These calculated values have been blurred a little, so none is exact.

Approximate r2SCAN+rVV10 with HSE06 band edges ΔE_v (film relative to the substrate) for Pnma GeS(100) on C2/c Ta2O5(100): 3.15 eV.
Note on migration of the zinc interstitial in β-gallium sesquioxide (C2/m, no. 12, q = +2): upper bound to the energy barrier for migration in three dimensions with approximate DFT (r2SCAN) is 1.66 eV.
According to approximate hybrid DFT (HSE06), the ε(+/-) − E_v for F on O's site next to Mg on Hf's site in HfO2 (Pca21) (remark: the host may rearrange around F_O–Mg_Hf(+1)) equals about 1.1 eV.
The ε(-/4-) − E_v that approximate hybrid DFT (HSE06) assigns to Ta on Hf's site next to Y on Hf's site in HfZrO4 (Pc, an ordered alloy) (remark: some electrons of Ta_Hf–Y_Hf(-4) may be the host's own) is 4.64 eV.
Checked the approximate DFT (r2SCAN) pairing energy (La_Hf⁻ + W_Hf⁻ ⇌ (La_Hf-W_Hf)²⁻, energy released on pairing) for La on Hf's site next to W on Hf's site in monoclinic HfO2 (P21/c) and got about 0.3 eV.
The approximate hybrid DFT (HSE06) value of the migration barrier within the (1 0 0) plane for F migration by the interstitial mechanism in ZrO2 (P21/c, monoclinic, charge +1) (remark: The r2SCAN search in 96 sites also met a path whose top is at only about 1.8 eV; The lowest form's or the saddle's largest moves, in the smaller cell and then in HSE06, add up to over 0.8 Å, so HSE06's value is less sure; At the highest saddle the closed shell isn't the lowest electronic state; If the spin changes on the way, to 2 unpaired electrons, the barrier in r2SCAN could be as low as 1.91 eV) is 2.05 eV.
With approximate DFT (r2SCAN), the upper bound to the energy barrier for migration in three dimensions for migration of the zirconium interstitial in zircon-type hafnium(IV) silicate (I4_1/amd, no. 141, q = +4) is about 2.02 eV.
For the pairing energy (Sc_Hf⁻ + Si_Hf⁻ ⇌ (Sc_Hf-Si_Hf)²⁻, energy released on pairing) for a Sc_Hf-Si_Hf pair in hafnium zirconate (HfZrO4) (Pc, no. 7, an ordered alloy) (remark: some electrons of Sc_Hf–Si_Hf(-2) may be the host's own), the approximate hybrid DFT (HSE06) value is -0.09 eV.
This section concerns a Zn_Ga-V_Ga pair in CuAu-I ordered InGaAs2 (an ordered alloy) (remark: Zn_Ga–v_Ga(-2) is lower with its parts further apart; the host may rearrange around Zn_Ga–v_Ga(-2); Zn_Ga–v_Ga can rearrange into a lower defect; v_Ga can rearrange into a lower defect), whose pairing energy (Fermi level at the conduction band minimum, energy released on pairing) in approximate hybrid DFT (HSE06) is about -0.47 eV.
Result for a V_O-H_i pair in α-quartz silicon(IV) oxide, approximate DFT (r2SCAN) level, pairing energy (V_O⁰ + H_i⁺ ⇌ (V_O-H_i)⁺, energy released on pairing): about 1.5 eV.
Here the change in n-type Schottky barrier height for Sb for Si in plane 2 (site 4, with 4 Si as neighbours) at a contact of amorphous Mo0.33Si0.67 on Si, sample 2 is given by approximate r2SCAN (Ansatz, on VASP's structure, spin orbit: False) as about -0.37 eV.
Approximate hybrid DFT (HSE06) dopant energy at the interface relative to that in bulk InP for Sc in place of Ga or In at the interface of In0.5Ga0.5As on InP(001) (1.43×10¹⁴ per cm²): 0.0 eV.
